# Machine-learning estimates for real and hypothetical materials (not simulated directly)

Crystal; Symmetry; Functional; Predicted onset energy in excess of the band gap E_g [eV]
Rb2Ca2TeO6; C2/m; ML-r2SCAN shifted to the HSE06 gap; 0.686